Approximate values: calculated results with some random noise added.

For sulfur substituted for arsenic at the interface of Al0.25Ga0.75As grown on GaAs(001) (1.56×10¹⁴ cm⁻²), the impurity segregation energy (interface minus bulk GaAs) at the approximate r2SCAN level of theory is -0.06 eV.
The entry for Al- or Ga-site Mn at the Al0.5Ga0.5As-on-GaAs(001) interface (1.56×10¹⁴ cm⁻²) records the approximate r2SCAN impurity segregation energy (interface minus bulk GaAs) as about 0.0 eV.
[approximate HSE06] The impurity segregation energy (interface minus bulk Si0.25Ge0.75) for Cl as an interstitial at the interface of Ge on Si0.25Ge0.75(001) (1.59×10¹⁴ per cm²) (remark: another sort of site lies lower; the alloy is an ordered stand-in) is 0.0 eV.
In approximate r2SCAN, the dopant segregation energy (interface minus Ge bulk) associated with GaAs on Ge(001) with C incorporated on Ge sites at the interface (0.78×10¹⁴ cm⁻²) is about -0.38 eV.
In approximate r2SCAN, the dopant segregation energy (interface minus Si bulk) associated with antimony substituted for germanium or silicon at the interface of Si0.5Ge0.5 grown on Si(110) (1.19×10¹⁴ cm⁻²) (remark: the alloy is an ordered stand-in) is -0.07 eV.
With the approximate HSE06 functional, the impurity segregation energy (interface minus bulk InAs) for H as an interstitial at the interface of InAs on GaSb(001) (1.33×10¹⁴ per cm²) works out to about -0.02 eV.
For reference, the approximate HSE06 impurity segregation energy (interface minus bulk InP) for As- or P-site Sb at the In0.5Al0.5As-on-InP(001) interface (1.43×10¹⁴ cm⁻²) is 0.0 eV.
